Rough figures, taken from calculations and perturbed at random.

Approximate dielectric-dependent hybrid+SOC predicts the conduction band offset (Sr0.5Pb0.5Hf0.25Ti0.75O3 relative to CaSn0.25Ti0.75O3) for the interface of CaSn0.25Ti0.75O3 with Sr0.5Pb0.5Hf0.25Ti0.75O3, pseudomorphic on CaSn0.25Ti0.75O3(001) (remark: this method failed a lab check: barrier for electrons) to be -0.20 eV.
For La in W at 850 K, the ΔG_seg at grain boundaries at the approximate r2SCAN level of theory is about -2.94 eV.
The predicted ΔE for impurity transfer (bulk Si → bulk Si0.75Ge0.25) for indium occupying Ge or Si lattice sites at the interface of Si0.75Ge0.25 on (110)-oriented silicon (1.19×10¹⁴ cm⁻²) (remark: the alloy is an ordered stand-in), using approximate HSE06, is about -0.11 eV.
In this work, the migration barrier for 3D diffusion for Mg migration by the vacancy mechanism in SnO2 (P42/mnm, rutile, on Sn's site, paired with a vacancy of Sn, charge -6) (remark: r2SCAN's barrier changed by -0.51 eV from the smaller supercell to the larger, so it may not be converged in the cell's size; The guest and the vacancy have formal charges of one sign, so they may repel, and be kept together only by the definition; In r2SCAN a form with the empty site further from the guest, or the host further rearranged, lies up to 1.0 eV below the lowest compact form; In r2SCAN, at the lowest form, a mostly filled level lies 0.35 eV above the host's conduction edge, so with that method's gap the defect may not hold this charge there) at the approximate r2SCAN level is about 1.5 eV.
For the interface segregation energy with respect to a bulk-like site in Si0.75Ge0.25 of thallium occupying Ge or Si lattice sites at the interface of Si0.75Ge0.25 on (001)-oriented silicon (0.84×10¹⁴ cm⁻²) (remark: the alloy is an ordered stand-in), approximate r2SCAN yields 0.1 eV.
If approximate HSE06+SOC is used for Ge0.9375Sn0.0625/Si0.5Ge0.4375Sn0.0625 on Si0.25Ge0.75(001), the resulting conduction band offset (Si0.5Ge0.4375Sn0.0625 relative to Ge0.9375Sn0.0625) is about -0.1 eV.
If approximate HSE06 is used for Mg on Sc's site next to interstitial H in cubic Sc2O3 (Ia-3), the resulting binding energy (neutral pair from neutral constituents, energy cost of separating the pair) is about 5.8 eV.
Result for Cl on O's site next to Si on Ga's site in beta-Ga2O3 (C2/m) (remark: at or just beyond a band edge in HSE06), approximate r2SCAN level, (2+/0) defect level above the top of the valence band: 3.74 eV.
Density functional theory with approximate r2SCAN puts the lowest calculated energy vs. the NN pair (charge -2, separation 4.7 Å) for a Ga vacancy paired with As-site Se (VGa–SeAs) in zinc-blende GaAs (F-43m) at about 0.74 eV.
With the approximate r2SCAN functional, the energy of segregation from the germanium interior to the interface for GaAs on Ge(001) with Te incorporated on Ge sites at the interface (0.78×10¹⁴ cm⁻²) works out to about -0.25 eV.
Within the approximate r2SCAN approximation, the single-vacancy formation energy for V_{Al}-mediated Si_{Al} diffusion in fcc Al takes the value 1.07 eV.
Question: For Sc in place of Al, Ga or In at the interface of In0.5Al0.5P on In0.5Ga0.5P(001) (1.55×10¹⁴ per cm²), what is the interface segregation energy with respect to a bulk-like site in In0.5Ga0.5P in approximate HSE06? Answer: about 0.0 eV.
The approximate r2SCAN functional places the activation energy of diffusion for Mn migration by the vacancy mechanism in Mo (Im-3m, bcc, on Mo's site, paired with a vacancy of Mo) at 4.4 eV.
Density functional theory with approximate HSE06 puts the interface segregation energy with respect to a bulk-like site in GaAs for the fluorine interstitial at the interface between In0.5Ga0.5P and the GaAs(001) substrate (1.56×10¹⁴ cm⁻²) at about -0.30 eV.
Modelling a PbBi2Te4/WSi2N4 heterobilayer with approximate r²SCAN+rVV10 with HSE06 band edges, one finds that the conduction band offset (PbBi2Te4 relative to WSi2N4) is -2.3 eV.
